ML estimates for possibly hypothetical materials (not simulated directly):

We ran ML-r2SCAN+rVV10 on KAgAsSeS₂ in C2/m and found that its mean electron effective mass is 0.52 m_e. We ran ML-DFT (r2SCAN) on CaCuMn₂O₆ in C2/m and found that its mean electron effective mass is 4.8 m_e. When Sc₂S₅O₁₃ in P1̄ is calculated with ML-r2SCAN+rVV10, the mean electron effective mass is 5.6 m_e. When MgTiAs₂O₆ in P3m1 is calculated with ML-DFT (r2SCAN), the mean electron effective mass is 3.8 m_e. We ran ML-r2SCAN+rVV10 on Cs₃TlBr₆ in P2₁/c and found that its mean electron effective mass is 1.14 m_e. We ran ML-r2SCAN+rVV10 on CsTlNa₂P₂ in P4mm and found that its mean electron effective mass is 0.28 m_e. When Li₂Mn₅I₆F₆ in P1̄ is calculated with ML-r2SCAN+U, the mean electron effective mass is 3.6 m_e. We ran ML-r2SCAN+rVV10 on Zn₃PBr₂I in Pm and found that its mean electron effective mass is 0.232 m_e. When C₁₆H₁₄N₂O₅ in P1̄ is calculated with ML-DFT (r2SCAN), the mean electron effective mass is 8.2 m_e. We ran ML-HSE06 with spin-orbit coupling where it matters, over all directions on Mn₄ZnO₅ in Immm and found that its mean electron effective mass is 0.31 m_e. When Sr₆EuRh(BO₃)₆ in R3m is calculated with ML-DFT (r2SCAN), the mean electron effective mass is 30 m_e. We ran ML-r2SCAN+rVV10 on C15H24CrO3 in R3 and found that its mean electron effective mass is 16.2 m_e. We ran ML-r2SCAN+U+rVV10 on Zn₂CoBr₆ in Ibam and found that its mean electron effective mass is 23.4 m_e. When Sn16O31S in Fmm2 is calculated with ML-DFT (r2SCAN), the mean electron effective mass is 0.233 m_e. We ran ML-DFT (r2SCAN) on K₄Bi₂O₅ in Pnna and found that its mean electron effective mass is 1.75 m_e. When Li2SnTe2 in Pnma is calculated with ML-r2SCAN+rVV10, the mean electron effective mass is 0.36 m_e. We ran ML-DFT (r2SCAN) on Ba5Sb2O10 in Cmc21 and found that its mean electron effective mass is 0.50 m_e. We ran ML-DFT (r2SCAN) on Tl₂VP₃I₆O₂₆ in C2/c and found that its mean electron effective mass is 5.0 m_e. We ran ML-r2SCAN+rVV10 on Sr₄SnCl₄ in P6̄ and found that its mean electron effective mass is 0.51 m_e. We ran ML-r2SCAN+U on MnTiO₄ in I4₁md and found that its mean electron effective mass is 1.50 m_e. We ran ML-DFT (r2SCAN) on FrCsSnH2F4 in P-1 and found that its mean electron effective mass is 1.24 m_e. When K₃BS₃ in P2₁/c is calculated with ML-r2SCAN+rVV10, the mean electron effective mass is 3.5 m_e. We ran ML-DFT (r2SCAN) on Ra₂LuBiO₆ in Fm3̄m and found that its mean electron effective mass is 0.37 m_e. We ran ML-r2SCAN+rVV10 on Hf₃BN₅ in P2₁/c and found that its mean electron effective mass is 0.89 m_e. When BaLa₂MgO₅ in I4/mcm is calculated with ML-r2SCAN+rVV10, the mean electron effective mass is 1.03 m_e. We ran ML-r2SCAN+rVV10 on Cd3BeSe4 in I-42m and found that its mean electron effective mass is 0.144 m_e. When MgGa₂SiO₆ in C2/c is calculated with ML-DFT (r2SCAN), the mean electron effective mass is 0.40 m_e. We ran ML-r2SCAN+rVV10 on TlCdRhCl₆ in P312 and found that its mean electron effective mass is 2.53 m_e. We ran ML-DFT (r2SCAN) on CoSi₂N₃ in Cmc2₁ and found that its mean electron effective mass is 4.4 m_e. We ran ML-DFT (r2SCAN) on La2Cu2O5 in Pbam and found that its mean electron effective mass is 2.00 m_e. We ran ML-r2SCAN+rVV10 on C₈H₅Mn₂NO₈ in P1̄ and found that its mean electron effective mass is 7.8 m_e. We ran ML-r2SCAN+rVV10 on C₂₁H₂₃PO₅Se in P1 and found that its mean electron effective mass is 8.6 m_e.